1. hexagonal Mn3B2Ru3Rh4 [P-62m]: ML-PBEsol room-temperature resistivity 63 μΩ cm
2. orthorhombic Ca3Mg7Ni4 [Immm]: ML-r2SCAN room-temperature resistivity 18.0 μΩ cm
3. CeS3 [Cmcm]: ML-PBEsol room-temperature resistivity 68 μΩ cm
4. BaPdSn [P213]: ML-PBEsol room-temperature resistivity 49 μΩ cm
5. ScMg4Ag [P4/mmm]: ML-r2SCAN room-temperature resistivity 13.9 μΩ cm
6. tetragonal Lu2Cu2Sn [P4mm]: ML-PBEsol + spin-orbit coupling room-temperature resistivity 28.4 μΩ cm
7. cubic Mg3Mn2AgGe2Rh4 [Fm-3m]: ML-PBEsol room-temperature resistivity 27.2 μΩ cm
8. Ba4Sr2Al3Ga9Pd12 [P-4m2]: ML-r2SCAN room-temperature resistivity 45.0 μΩ cm
9. Y2Sc14Ti21Cd21Ga3 [Pmmm]: ML-r2SCAN room-temperature resistivity 114 μΩ cm
10. orthorhombic Mg5Ni2Pt3 [Cmcm]: ML-PBEsol room-temperature resistivity 10.8 μΩ cm
11. Dy2Tm3Ge4 [P21/c]: ML-r2SCAN room-temperature resistivity 157 μΩ cm
12. orthorhombic Al4Co3 [Immm]: ML-PBEsol room-temperature resistivity 9.0 μΩ cm
13. GaZr4Ge3Te4 [P-42m]: ML-r2SCAN room-temperature resistivity 21.0 μΩ cm
14. tetragonal TaInN [P4/nmm]: ML-r2SCAN room-temperature resistivity 20.0 μΩ cm
15. tetragonal Gd4Tl2AgSn2Os [I4mm]: ML-r2SCAN room-temperature resistivity 71 μΩ cm
16. tetragonal ordered Mg1.5Cd0.5Pt [P4/mmm]: ML-r2SCAN room-temperature resistivity 5.8 μΩ cm
17. TiNb2 [P-3m1]: ML-r2SCAN room-temperature resistivity 57 μΩ cm
18. hexagonal Ce2CS [P63/mmc]: ML-r2SCAN room-temperature resistivity 72 μΩ cm
19. orthorhombic Fe3Sn2 [Pnma]: ML-r2SCAN room-temperature resistivity 38.7 μΩ cm
20. tetragonal Pd5SnP [P4/mmm]: ML-PBEsol + spin-orbit coupling room-temperature resistivity 21.3 μΩ cm
21. tetragonal Mg2PtRh5Si2 [P4/mbm]: ML-r2SCAN room-temperature resistivity 24.7 μΩ cm
22. trigonal SrCeYIn2Ni [P-3m1]: ML-r2SCAN room-temperature resistivity 115 μΩ cm
23. cubic Co3Sb [Pm-3n]: ML-r2SCAN room-temperature resistivity 32.5 μΩ cm
24. Sr2GaGeSi2 [Pmm2]: ML-r2SCAN room-temperature resistivity 50 μΩ cm
25. TbFe4Ag8 [I4/mmm]: ML-PBEsol room-temperature resistivity 18.0 μΩ cm
26. orthorhombic TaRhZn [Cmcm]: ML-r2SCAN room-temperature resistivity 26.1 μΩ cm
27. Ag6AuGa [P4/mmm]: ML-PBEsol room-temperature resistivity 5.2 μΩ cm
28. hexagonal Ta2GaC [P63/mmc]: ML-r2SCAN room-temperature resistivity 18.7 μΩ cm
29. triclinic In14Ga2Ge7B3 [P-1]: ML-PBEsol room-temperature resistivity 66 μΩ cm
30. rhombohedral Sc2In2N [R-3m]: ML-r2SCAN room-temperature resistivity 26.8 μΩ cm
31. orthorhombic BaRu3 [Pmmn]: ML-PBEsol + spin-orbit coupling room-temperature resistivity 56 μΩ cm
32. orthorhombic Gd3Dy6Zr3InO4 [Cmmm]: ML-r2SCAN room-temperature resistivity 84 μΩ cm